Approximate values from a learned model for materials that may not exist (not first-principles results).

[ML-DFT (r2SCAN)] PdZn (P213, cubic): 450 nm reflectance = 52.0 %
[ML-DFT (r2SCAN)] Ti2Nb6Zn6CuAg9 (C2, monoclinic): 450 nm reflectance = 55.4 %
[ML-DFT (r2SCAN)] CaCoSi3 (I4mm, tetragonal): 450 nm reflectance = 49.0 %
[ML-DFT (r2SCAN)] In14ZrSn (Amm2, orthorhombic): 450 nm reflectance = 79.8 %